Estimated by a model fitted to DFT

At the ML-predicted HSE06 level, the nearest-neighbour pair of an interstitial Cu atom and the Nb-on-Hf substitution in polar orthorhombic HfO2 shows a binding energy (Fermi level at the conduction band's bottom) of 0.08 eV.
According to ML-predicted HSE06, the first-neighbour pair formed by the O-on-Se substitution and one Ca atom in place of a host W atom in 2H-WSe2 in P63/mmc has an equilibrium binding energy at the valence band's top of 1.1 eV.
According to surrogate HSE06, a Fe_Mg substitution paired with a Li interstitial in rock-salt MgO has a binding energy for all-neutral constituents of 1.31 eV.
According to estimated HSE06, an interstitial Co atom and the O monovacancy side by side in β-Ga2O3 has a binding energy associated with v_O(0) + Co_i(+2) → v_O–Co_i(+2) of 0.41 eV.